Surrogate-model predictions for real and hypothetical materials.

Compound & Theory & Remark & Result \\
\hline
rhombohedral TlBiS$_2$(01$\bar{1}$2) with a perovskite GdScO$_3$(100) overlayer & ML-r2SCAN+rVV10 with HSE06 band edges & 4f levels left out & valence band lineup (GdScO$_3$ measured from TlBiS$_2$) -2.39 eV \\
rhombohedral Ga$_2$O$_3$(0001) with a tetragonal WO$_3$(001) overlayer & ML-r2SCAN+rVV10 with HSE06 band edges & - & valence band lineup (WO$_3$ measured from Ga$_2$O$_3$) -1.22 eV \\
PbSe$_3$(100) [P$\bar{4}$2$_1$m] with a pyrochlore La$_2$Zr$_2$O$_7$(110) overlayer & ML-r2SCAN+rVV10 with HSE06 band edges & - & valence band lineup (La$_2$Zr$_2$O$_7$ measured from PbSe$_3$) -1.89 eV \\
P63/mmc Na3P(10-10) on Cmcm Sr3Sn2O7(100) & ML-r2SCAN+rVV10 with HSE06 band edges & - & valence band lineup (Na$_3$P measured from Sr$_3$Sn$_2$O$_7$) 2.53 eV \\
orthorhombic CsCuO(110) with a tetragonal AgAlS$_2$(101) overlayer & ML-r2SCAN+rVV10 with HSE06 band edges & - & valence band lineup (AgAlS$_2$ measured from CsCuO) -2.28 eV \\
cubic TiPtGe(110) with a tetragonal CaHCl(001) overlayer & ML-r2SCAN+rVV10 with HSE06 band edges & - & valence band lineup (CaHCl measured from TiPtGe) -3.25 eV \\
Fm-3m LiF(100) on C2/c SnNb2Te6(100) & ML-r2SCAN+rVV10 with HSE06 band edges & - & valence band lineup (LiF measured from SnNb$_2$Te$_6$) -4.36 eV \\
R-3m GeSb2Te4(0001) on P63/mmc SrIn2P2(10-10) & ML-r2SCAN+rVV10 with HSE06 band edges & - & valence band lineup (GeSb$_2$Te$_4$ measured from SrIn$_2$P$_2$) -0.77 eV \\
P-4m2 HgCdTe2(100) [zincblende (110)] on P21 Te2O5(10-1), fit 2 & ML-r2SCAN+rVV10 with HSE06 band edges & - & valence band lineup (HgCdTe$_2$ measured from Te$_2$O$_5$) 2.58 eV \\
tetragonal CuGaSe$_2$(101) with a cubic KTaO$_3$(100) overlayer, lattice match 2 & ML-r2SCAN+rVV10 with HSE06 band edges & - & valence band lineup (KTaO$_3$ measured from CuGaSe$_2$) -2.32 eV \\
monoclinic Cu$_2$GeS$_3$(010) with an orthorhombic Ca$_2$SnO$_4$(111) overlayer & ML-r2SCAN+rVV10 with HSE06 band edges & - & valence band lineup (Ca$_2$SnO$_4$ measured from Cu$_2$GeS$_3$) -2.55 eV \\
F-43m ZnTe(110) on Fm-3m Cs2PbCl6(111) & ML-r2SCAN+rVV10 with HSE06 band edges & - & valence band lineup (ZnTe measured from Cs$_2$PbCl$_6$) 2.13 eV \\
cubic ZnGa$_2$O$_4$(110) with a cubic NaF(100) overlayer & ML-r2SCAN+rVV10 with HSE06 band edges & - & valence band lineup (NaF measured from ZnGa$_2$O$_4$) -1.65 eV \\
cubic RbBr(100) with a cubic BaF$_2$(111) overlayer & ML-r2SCAN+rVV10 with HSE06 band edges & - & valence band lineup (BaF$_2$ measured from RbBr) -2.36 eV \\
monoclinic BiSe$_2$(100) with a cubic InP(110) overlayer & ML-r2SCAN+rVV10 with HSE06 band edges & - & valence band lineup (InP measured from BiSe$_2$) -0.25 eV \\
ferroelectric orthorhombic ZrO$_2$(100) with a stannite Cu$_2$CdSnTe$_4$(101) overlayer & ML-r2SCAN+rVV10 with HSE06 band edges & - & valence band lineup (Cu$_2$CdSnTe$_4$ measured from ZrO$_2$) 3.72 eV \\